Surrogate-model predictions

Calculations on a face-centered cubic Au(110)/hexagonal Ru(0001) stack with estimated r2SCAN+rVV10 yield a W$_{sep}$ of 3.14 J/m2.
With estimated r2SCAN+rVV10, we obtain for an orthorhombic NbB(111)/hexagonal Zr(0001) stack a W$_{sep}$ of 4.55 J/m2.